Estimates for ideal, clean interfaces

Compound	Theory	Remark	Work of separation [J m-2]
bcc W(110) on an orthorhombic BaCeO$_3$(010) substrate	ML-predicted r²SCAN+rVV10	this method failed a lab check: work of separation	1.71
P21212 Pd7Se4(110) on P63/mmc Ta2AlC(0001)	ML-predicted r²SCAN+rVV10	-	4.07
hexagonal NbN(10$\bar{1}$0) on a hexagonal WC(11$\bar{2}$0) substrate	ML-predicted r²SCAN+rVV10	-	3.3
hexagonal ZrNi$_3$(10$\bar{1}$0) on a hexagonal Hf(0001) substrate	ML-predicted r²SCAN+rVV10	-	4.86